Machine-learned estimates follow: all values approximate what the named method would give, and none is a calculation or measurement. Some random noise has been added.

Method: ML-estimated HSE06; property: binding energy (positive if they attract) (between neutral defects); structure: a substitutional molybdenum dopant neighboring a substitutional antimony dopant (MoSi–SbSi) in silicon; value: 1.7 eV.
This section concerns an extra ruthenium atom between lattice sites trapped by a vacancy whose nearest neighbours include three Sn in diamond-cubic germanium (Fd-3m), whose attachment energy (one extra neutral interstitial joining a neutral cluster, positive if bound) in ML-estimated HSE06 is 2.60 eV.
The ML-estimated r²SCAN result for the relaxed work of separation of La (111) on Ti-terminated TiB2 (0001) with sulfur at a dose of 4.2e14 cm^-2 trapped beneath the film (remark: not checked against measurements) is 2.07 J m-2.
The ML-estimated HSE06 functional places the binding energy (positive if they attract) (between neutral defects) for the complex formed by a Sc interstitial and O-site Se in antiferrodistortive strontium titanium oxide at 0.7 eV.
